Al2CS (Pm), interstitial H
functional: ML-r2SCAN+rVV10 with HSE06 band edges
remark: further charges may be stable
(0/-) level relative to the valence band maximum: 2.16 eV

Ti₃SiC₂/β-Ga₂O₃(010) metal-semiconductor junction
functional: ML-r2SCAN
interfacial energy γ: -2.05 J m⁻²

P63mc ZnO(10-10) on P212121 BaSiO3(001)
functional: ML-r2SCAN+rVV10 with HSE06 band edges
hole barrier from ZnO into BaSiO₃: 1.10 eV

Y₄Te₃Sb (P2/c, no. 13)
functional: ML-r2SCAN+rVV10
intraband plasma frequency: 4.10 eV

Y₂Cu₂Al (P3m1, no. 156)
functional: ML-r2SCAN
electron-phonon resistivity at 300 K: 61 μΩ cm

FeMnP2S6 (C2)
functional: ML-r2SCAN+rVV10
formation energy from the elements: -0.51 eV atom⁻¹

Ca₂Ag₆In (Cmcm, no. 63), neutral V_{Ca}, Ca-rich
functional: ML-r2SCAN
E_form: 2.31 eV

CuBSeS (Cc, no. 9), N_{S}, in the growth that favours it most
functional: ML-r2SCAN with HSE06 band edges
remark: further charges may be stable
formation energy for EF in the middle of the band gap: 2.09 eV

P2₁/m Zn₃Mo₂O₉(001) covered by R-3m KLuS₂(0001)
functional: ML-r2SCAN+rVV10 with HSE06 band edges
hole barrier from KLuS₂ into Zn₃Mo₂O₉: 2.93 eV

Ni₆Pd₂N(100) slab (Fm-3m, no. 225)
functional: an ML model of the study of adsorption in HSE06+D4 (starting from r2SCAN's structures)
ΔE_ads of O (HSE06-D4): 0.14 eV

Y₂C₃Sb (C2/m, no. 12)
functional: ML-r2SCAN
predicted bandgap energy: 0.00 eV

GdRh₃Sc (P4mm, no. 99)
functional: ML-r2SCAN+rVV10
formation energy from the elements: -0.80 eV atom⁻¹

silicon (P6/mmm, no. 191), Hᵢ
functional: ML-r2SCAN with HSE06 band edges
remark: further charges may be stable
(+/0) level relative to the valence band maximum: 0.63 eV

ordered Cs₀.₅Rb₀.₅TlBr₂ (P2/m, no. 10), at 300 K
functional: ML-r2SCAN+rVV10
κ_lat without phonon-isotope scattering: 0.40 W/mK

ZrCo₅As₂ (Immm, no. 71)
functional: ML-r2SCAN
predicted bandgap energy: 0.00 eV

NiMn₃Cr₈S₁₆ (R3m, no. 160)
functional: ML-r2SCAN
formation energy from the elements: -1.06 eV atom⁻¹